Estimates for ideal, clean interfaces

Q: What does estimated r²SCAN+rVV10 give for a Ba (110)/rhombohedral MoB2-structured MoB2 (10−14) stack (remark: this method has passed no lab check, and failed one on pairs that react)?
A: The work of separation is 2.11 J m-2.

Task: estimate the estimated r²SCAN+rVV10 result for tetragonal LaOCl (001) covered by tetragonal ZnSnAs2 (100).
Answer: work of separation 0.35 J m-2

Task: estimate the estimated r²SCAN+rVV10 result for tetragonal AgGaS2 (110) covered by orthorhombic PtSi (101) (remark: this method failed a lab check: work of separation).
Answer: work of separation 1.27 J m-2

Q: What does estimated r²SCAN+rVV10 give for triclinic CaGe2O5 (10-1) covered by orthorhombic Sr3P4 (010)?
A: The work of separation is 1.31 J m-2.

Q: What does estimated r²SCAN+rVV10 give for chalcopyrite AgAlTe2 (101) covered by trigonal TiSe2 (0001) (remark: this method failed a lab check: work of separation)?
A: The work of separation is 0.22 J m-2.

Task: estimate the estimated r²SCAN+rVV10 result for orthorhombic FeSe2 (010) covered by chalcopyrite AgGaTe2 (110).
Answer: work of separation 0.4 J m-2

Task: estimate the estimated r²SCAN+rVV10 result for rhombohedral KHoS2 (10-14) covered by cubic YPt3 (110) (remark: this method failed a lab check: work of separation).
Answer: work of separation 1.85 J m-2

Task: estimate the estimated r²SCAN+rVV10 result for monoclinic Ni3Sn4 (20-1) covered by hexagonal ZrB2 (10-11).
Answer: work of separation 2.58 J m-2

Task: estimate the estimated r²SCAN+rVV10 result for tetragonal ZrH2 (101) covered by hexagonal LaGa2 (10-12).
Answer: work of separation 1.71 J m-2

Q: What does estimated r²SCAN+rVV10 give for Fd-3m LaNi2(111) on C2/m In2Ge2O7(010) (remark: this method failed a lab check: work of separation)?
A: The work of separation is 2.71 J m-2.

Q: What does estimated r²SCAN+rVV10 give for orthorhombic MoGe2 (001) covered by body-centered cubic W (100)?
A: The work of separation is 5.13 J m-2.

Task: estimate the estimated r²SCAN+rVV10 result for cubic Li2Te (110) covered by rhombohedral TlSbTe2 (11-20).
Answer: work of separation 0.48 J m-2